Machine-learning estimates, not calculations

monoclinic Ga2O3, boron replacing a gallium atom paired with rhenium at a gallium site by surrogate HSE06 (remark: shallow levels aren't counted) → position of the +3/+2 level above the VBM 1.58 eV
2H-MoS2 [P63/mmc], Li on the Mo sublattice as a nearest neighbour of Mn substituting for Mo by surrogate HSE06 → neutral complex dissociation energy 0.98 eV
monoclinic ZrO2, Ba substituting for Zr in the first coordination shell of a single Cl atom replacing O by ML-HSE06 → binding energy (Fermi level at the conduction band's bottom) 0.78 eV
HfSiO4 [I41/amd], Zr on Hf's site next to interstitial Ni by estimated HSE06 → Fermi-level-dependent binding energy at the conduction band's bottom -0.21 eV